ML estimates for possibly hypothetical materials:

ML-HSE run on strontium dodecahydro-closo-dodecaborate [C2/c, #15] finished: electronic polarizability = 26.1 Å³ per formula unit
ML-HSE run on Cs₂Te₂Se [Cc, #9] finished: electronic polarizability = 33.3 Å³ per formula unit
ML-HSE run on Sr₃Er₂O₆ [I4/mmm, #139] finished: electronic polarizability = 19.2 Å³ per formula unit
ML-HSE run on BiBO₂Te [Cmc2₁, #36] finished: electronic polarizability = 15.3 Å³ per formula unit
ML-HSE run on CdCo₂Se₄ [Fd3̄m, #227] finished: electronic polarizability = 25.8 Å³ per formula unit
ML-HSE run on SnGaAsS [R3m] finished: electronic polarizability = 17.8 Å³ per formula unit
ML-r²SCAN run on CdGaPTe [R3m, #160] finished: electronic polarizability = 19.5 Å³ per formula unit
ML-r²SCAN+U and HSE06 run on FeInTiO₅ [Cmc2₁, #36] finished: electronic polarizability = 12.9 Å³ per formula unit
ML-r²SCAN run on BaZnCr₂O₈ [R3̄, #148] finished: electronic polarizability = 18.5 Å³ per formula unit
ML-r²SCAN and r²SCAN+rVV10 run on BaMg₂As₂ [P3̄m1, #164] finished: electronic polarizability = 22.0 Å³ per formula unit
ML-HSE run on CaB₁₂Cl₁₂ [C2/c, #15] finished: electronic polarizability = 46.8 Å³ per formula unit
ML-HSE run on Mg₄SiN₄ [P2₁/c, #14] finished: electronic polarizability = 12.9 Å³ per formula unit